# Predictions of a model fitted to DFT

* Al0.9375Ga0.0625P/AlAs0.9375Sb0.0625 heterojunction, pseudomorphic on MgS0.5Se0.5(110): ML-HSE06+SOC (remark: this method failed a lab check) CBO (AlAs0.9375Sb0.0625 − Al0.9375Ga0.0625P) 0.41 eV
* In0.9375Ga0.0625As/In0.375Al0.625As0.125Sb0.875 on GaSb(001): ML-HSE06+SOC (remark: this method failed a lab check) CBO (In0.375Al0.625As0.125Sb0.875 − In0.9375Ga0.0625As) 1.35 eV
* In0.625Ga0.375As/Cd0.1875Mg0.8125S0.9375Te0.0625 heterojunction, pseudomorphic on GaSb(001): ML-HSE06+SOC (remark: this method failed a lab check) CBO (Cd0.1875Mg0.8125S0.9375Te0.0625 − In0.625Ga0.375As) 1.14 eV
* Cd0.25Mg0.75S0.5625Te0.4375/In0.6875Al0.3125As heterojunction, pseudomorphic on InP(001): ML-HSE06+SOC (remark: this method failed a lab check) CBO (In0.6875Al0.3125As − Cd0.25Mg0.75S0.5625Te0.4375) -0.66 eV
* In0.0625Al0.75Ga0.1875As0.75P0.25/Cd0.5625Mg0.4375S heterojunction, pseudomorphic on GaAs(001): ML-HSE06+SOC (remark: this method failed a lab check) CBO (Cd0.5625Mg0.4375S − In0.0625Al0.75Ga0.1875As0.75P0.25) -0.48 eV
* AlP/In0.3125Ga0.6875As0.25P0.75 heterojunction, pseudomorphic on AlAs0.5625P0.4375(001): ML-HSE06+SOC (remark: this method failed a lab check) CBO (In0.3125Ga0.6875As0.25P0.75 − AlP) 0.50 eV
* In0.25Ga0.75As0.375P0.625/In0.25Al0.75As0.8125P0.1875 heterojunction, pseudomorphic on GaAs0.125P0.875(001): ML-HSE06+SOC (remark: this method failed a lab check) CBO (In0.25Al0.75As0.8125P0.1875 − In0.25Ga0.75As0.375P0.625) -0.39 eV
* Hg0.1875Cd0.6875Mg0.125Se/InP heterojunction, pseudomorphic on InAs(001): ML-HSE06+SOC (remark: this method failed a lab check) CBO (InP − Hg0.1875Cd0.6875Mg0.125Se) 0.26 eV
* In0.125Ga0.875As0.1875Sb0.8125/In0.375Al0.625As0.875Sb0.125 heterojunction, pseudomorphic on In0.75Al0.25As(001): ML-HSE06+SOC (remark: this method failed a lab check) CBO (In0.375Al0.625As0.875Sb0.125 − In0.125Ga0.875As0.1875Sb0.8125) 0.05 eV
* Si0.0625Ge0.9375/Al0.4375Ga0.5625As heterojunction, pseudomorphic on Si(001): ML-HSE06+SOC (remark: this method failed a lab check) CBO (Al0.4375Ga0.5625As − Si0.0625Ge0.9375) 0.07 eV
* In0.4375Ga0.5625P/AlAs0.4375P0.5625 on GaAs(001): ML-HSE06+SOC (remark: this method failed a lab check) CBO (AlAs0.4375P0.5625 − In0.4375Ga0.5625P) -0.33 eV
* In0.625Al0.0625Ga0.3125As0.625P0.375/AlAs0.875P0.125 heterojunction, pseudomorphic on AlP(001): ML-HSE06+SOC (remark: this method failed a lab check) CBO (AlAs0.875P0.125 − In0.625Al0.0625Ga0.3125As0.625P0.375) 0.01 eV